Machine-learned estimates follow: all values approximate what the named method would give, and none is a calculation or measurement. Some random noise has been added.

What does ML-estimated r2SCAN give for the segregation energy (dopant energy at the best interface site minus that inside the semiconductor) of the Hf interstitial where Ru meets SiGe(110) (remark: an idealized interface)? about -4.1 eV.
Checked the ML-estimated r2SCAN best-site segregation energy (interface minus semiconductor interior) for the F interstitial at an interface site in the YIn3/Ge(111) stack (remark: an idealized interface) and got -3.0 eV.
Q: What is the ML-estimated r2SCAN best-site segregation energy for NbSi2 on SiGe(001) with one Fe atom in an interstitial position at the interface (remark: an idealized interface)? A: about -4.05 eV.
The segregation energy (negative when the best interface site is more stable than a site inside the semiconductor) obtained with ML-estimated r2SCAN for H at an interstitial site at an interface site in the Pt (fcc)/Si(001) stack (remark: an idealized interface) is -0.99 eV.
For the Be-on-Ge substitution at the interface that Ge(110) forms with Nb3Ge (A15) (remark: an idealized interface), ML-estimated r2SCAN gives the interface segregation energy (lowest-energy interface site minus semiconductor bulk site) as about -1.01 eV.
The ML-estimated r2SCAN functional places the bulk-to-interface transfer energy (dopant energy at the best interface site minus that in the semiconductor) for a single Nb interstitial at the interface that Si(001) forms with Mo (remark: an idealized interface) at -2.1 eV.
For a single Ag interstitial where Hf5Ge3 (Mn5Si3 type) meets Si(001) (remark: an idealized interface), the ML-estimated r2SCAN best-site segregation energy is -2.3 eV.
Turning to an extra Nb atom between lattice sites at the boundary between Si(001) and a film of amorphous SnO2 (remark: an idealized interface; a learned potential made the glass), the ML-estimated r2SCAN minimum segregation energy (interface minus semiconductor interior, at the most favourable site) amounts to -1.0 eV.
If ML-estimated r2SCAN is used for substitutional Ga on the Si site at the interface that Si(111) forms with K (remark: an idealized interface), the resulting segregation energy is -0.67 eV.
In the case of the C_Ge substitutional defect where ErSi meets Ge(001) (remark: an idealized interface), the bulk-to-interface segregation energy from ML-estimated r2SCAN is -0.7 eV.
Using ML-estimated r2SCAN, we find that the segregation energy (negative when the best interface site is more stable than a site inside the semiconductor) for the Fe_i defect at the interface of Si(110) with an overlayer of Sr (fcc) (remark: an idealized interface) is -1.29 eV.
The ML-estimated r2SCAN prediction for the segregation energy per dopant atom of interstitial Al where amorphous Ca0.8Ge0.2O1.2 meets SiGe(001) (remark: an idealized interface; a learned potential made the glass) is -3.87 eV.
